- amorphous hafnium boron oxide (B/(Hf+B) = 0.13): ML-r²SCAN (remark: a learned potential made the glass) low-frequency dielectric constant 17.4
- Cu2MnSnSe2S2 [C2], neutral S vacancy, S-rich: ML-r²SCANh formation enthalpy 2.02 eV
- SnPtS3 [#14], vacancy on the Sn sublattice (V_{Sn}), in the growth that favours it most: ML-r²SCAN+rVV10 with HSE06 band edges (remark: further charges may be stable) ΔHf (EF = E_VBM + Eg/2) 1.06 eV
- NiMg9Zn3 [#12]: ML-HSE06 predicted energy band gap 0.00 eV
- K2La2O(BO3)2 [P21/c], (010) surface: ML-r²SCAN ionization energy 4.26 eV
- amorphous Ta60Cr40 oxide: ML-r²SCAN with HSE06's shift (remark: a learned potential made the glass; this method failed a lab check) predicted optical gap E_opt from Tauc extrapolation 3.99 eV
- a-Si–As–Te (37 at.% Si, 15 at.% As and 48 at.% Te): ML-r²SCAN+rVV10 (remark: a learned potential made the glass) modulus of elasticity in tension 23.2 GPa
- LaZnAl [#189]: ML-r²SCAN bulk modulus 62 GPa
- Sr2InNbO6 [C2/m], In vacancy, in the growth that favours it most: ML-r²SCAN with HSE06 band edges (remark: further charges may be stable) ΔHf (EF = E_VBM + Eg/2) 0.89 eV
- TaNb4B4 [#87], Ta vacancy (V_{Ta}) diffusion, path: the easiest: ML-r²SCAN on a learned potential's paths barrier height for migration 3.91 eV
- In6Se7 [#11], Sb substituting for Se (Sb_{Se}): ML-r²SCAN+rVV10 with HSE06 band edges (remark: further charges may be stable) acceptor ionization energy (1-/0) 0.00 eV
- CuMoO3F2 [P21/m], neutral Mo vacancy, Mo-rich: ML-r²SCAN formation enthalpy 12.56 eV
- Re(0001) on SiO2(001) (α-cristobalite structure): ML-r²SCAN+rVV10 (remark: this method failed a lab check) W_sep 2.30 J/m2
- Mg2HfO4 [#12], Tm substituting for Mg (Tm_{Mg}): ML-r²SCAN with HSE06 band edges (remark: further charges may be stable; 4f levels left out) (0/1+) charge transition level above the VBM 4.92 eV
- AgCu2TaSe4 [#111], (001) surface plane, from the bulk band edges: ML-HSE06 ionization energy 4.69 eV
- C8H10F2Te6O3 [#2]: ML-r²SCAN+rVV10 effective mass of electrons 1.32 m_0
- a-Hf-La-O-N (cation ratio Hf:La = 81:19, N/(N+O) = 0.46): ML-r²SCAN+rVV10 (remark: a learned potential made the glass) formation energy E_f -2.79 eV per atom
- a-ZrO2 covered by largely disordered Zr, interfacial oxygen 7 nm⁻²: ML-r²SCAN (remark: a learned potential made the glass) work of separation W_sep without relaxation 3.38 J/m2
- TiTe2/single-layer HfSe2: ML-r²SCAN+rVV10 with HSE06 band edges (remark: this method failed a lab check) φBn 0.31 eV
- Sr14LaTa7N22 [Cm], (20-1) surface: ML-r²SCAN ionization energy 2.82 eV
- a-Al–Te–Se (13 at.% Al, 59 at.% Te and 28 at.% Se): ML-r²SCAN+rVV10 (remark: a learned potential made the glass) gravimetric density 5.11 g/cm3
- MgZnCdTi3O9 [P3], (10-12) surface: an ML model of the study of adsorption in HSE06+D4 (starting from r²SCAN's structures) ΔE_ads(OH) at the HSE06-D4 level 1.31 eV
- amorphous B61Al39 oxynitride with 23% N: ML-r²SCAN+rVV10 (remark: a learned potential made the glass) formation energy E_f -2.34 eV per atom
- KGa3Te4 [Pbam]: ML-r²SCAN+rVV10 modulus of elasticity in shear 13.2 GPa